ordered Mg₁₇.₅Zn₁₇.₅Se (Amm2, orthorhombic), (010) surface
functional: ML-RPBE
adsorption energy of H by RPBE: 0.0 eV

LiNa₂PtO₂ (Pnnm, orthorhombic)
functional: ML-r²SCAN+rVV10
electron effective mass: 9 electron masses

SbSr/a-HfO₂ gate stack, with 4.5 interfacial O atoms per nm²
functional: ML-r²SCAN
remark: a learned potential made the glass
unrelaxed work of separation: 2.9 J/m²

W₂F₃O₂N₈H₅ (P1, triclinic)
functional: ML-r²SCAN+rVV10
bulk modulus: 22 GPa

Bi₄PoTe₄Se (C2/c, monoclinic)
functional: ML-r²SCAN
formation energy: -0.3 eV per atom

AlSb₀.₇₅As₀.₂₅/Si on InP(001)
functional: ML-HSE06 + SOC
remark: this method failed a lab check
electron barrier from the first layer into the second: -0.9 eV

MgSb₂O₆ (C2/c, monoclinic), neutral point defect Va_Mg, Mg-rich
functional: ML-r²SCAN
formation energy: 10.9 eV

amorphous Zn61Sb21Hf18 oxide
functional: ML-r²SCAN
remark: a learned potential made the glass
static dielectric constant: 15

Rb6La6Pb9O26 (C2/m)
functional: ML-HSE
formation energy: -1.9 eV per atom

AgTi₂Te₆ (C2/m, monoclinic)
functional: ML-r²SCAN+rVV10
plasma frequency: 2.5 eV

Hf3Mg6Ti3O16 (P63mc)
functional: ML-r²SCAN
formation energy: -3.2 eV per atom

Ba₂TiO₄ (Fmm2, orthorhombic), (001) surface
functional: ML-r²SCAN
ionization energy: 3.2 eV

Al₃Ta/a-Al₂O₃ gate stack, with 4.5 interfacial O atoms per nm²
functional: ML-r²SCAN
remark: a learned potential made the glass
unrelaxed work of separation: 2.2 J/m²

amorphous Mg51Si49 oxide
functional: ML-r²SCAN with HSE06's shift
remark: a learned potential made the glass; this method failed a lab check
predicted Tauc gap: 5.8 eV

La₃CuIn₃ (C2/m, monoclinic)
functional: ML-r²SCAN
bulk modulus: 51 GPa

amorphous Mg66Sc20Si14 oxide
functional: ML-r²SCAN
remark: a learned potential made the glass
predicted gap with tail states: 3.9 eV